Surrogate-model predictions

WS2 (P63/mmc), As migration by the interstitial mechanism, bulk 2H, charge +1 / ML-DFT (r2SCAN) / migration barrier: 0.87 eV
baddeleyite-type HfO2, Nb(Hf)-Mn(i) pair / ML-estimated hybrid DFT (HSE06) / E_bind for (Nb(Hf)-Mn(i)) (q = -2) formed from Nb(Hf) (q = -1) + Mn(i) (q = -1) (> 0 is attractive): 0.23 eV
MoS2 (P63/mmc), Ta migration by the interstitial mechanism, bulk 2H, charge +2 / estimated DFT (r2SCAN) / migration barrier: 1.65 eV
zincblende ZnS (F-43m, #216), titanium interstitial migration, +1 charge state / ML-predicted hybrid DFT (HSE06) / migration barrier: 1.34 eV
theta-Al2O3, phosphorus replacing aluminum neighboring an interstitial vanadium atom / estimated hybrid DFT (HSE06) / E_bind for (P(Al)-vanadium(i)) (q = -3) formed from P(Al) (q = -2) + vanadium(i) (q = -1) (> 0 is attractive): 2.46 eV
bixbyite In2O3, Ge(In)-La(In) pair / ML-estimated hybrid DFT (HSE06) / E_bind for (Ge(In)-La(In)) (q = +1) formed from Ge(In) (q = +1) + La(In) (q = 0) (> 0 is attractive): 0.2 eV
monoclinic ZrO2 (P21/c, #14), Ba(Zr)-Hf(Zr) pair / surrogate hybrid DFT (HSE06) (remark: shallow levels aren't counted) / (0/2-) thermodynamic transition level above the valence band edge: 1.59 eV
rutile SnO2 (P42/mnm, #136), manganese interstitial migration, +4 charge state / ML-DFT (r2SCAN) / migration barrier: 1.2 eV
β-Ga2O3 (C2/m, #12), helium interstitial migration, neutral / ML-DFT (r2SCAN) / migration barrier: 0.56 eV
cuprite Cu2O, C(O)-Si(O) pair / ML-predicted hybrid DFT (HSE06) / E_bind for (C(O)-Si(O)) (q = -2) formed from C(O) (q = -2) + Si(O) (q = 0) (> 0 is attractive): 0.59 eV
wurtzite AlN (P63mc, #186), silver interstitial migration, neutral / ML-estimated hybrid DFT (HSE06) / migration barrier: 0.71 eV
wurtzite ZnO (P63mc), Ca on Zn's site next to a vacancy of Zn / ML-hybrid DFT (HSE06) / E_bind for (Ca(Zn)-v(Zn)) (q = +1) formed from Ca(Zn) (q = 0) + v(Zn) (q = +1) (> 0 is attractive): 0.56 eV
beta-Si3N4, La(Si)-Sn(Si) pair / ML-predicted hybrid DFT (HSE06) / E_bind for Fermi level in the middle of the gap (> 0 is attractive): -0.04 eV
Ge-I, C(i)-K(i) pair / ML-hybrid DFT (HSE06) / E_bind for Fermi level at the valence band maximum (> 0 is attractive): 0.47 eV
HfZrO4 (Pc), Na on Zr's site next to interstitial Mn, an ordered alloy / surrogate hybrid DFT (HSE06) (remark: shallow levels aren't counted) / (0/-) thermodynamic transition level above the valence band edge: 2.84 eV
C (Fd-3m, #227), Si(C)-C(i) pair / ML-estimated hybrid DFT (HSE06) (remark: shallow levels aren't counted) / (0/-) thermodynamic transition level above the valence band edge: 3.33 eV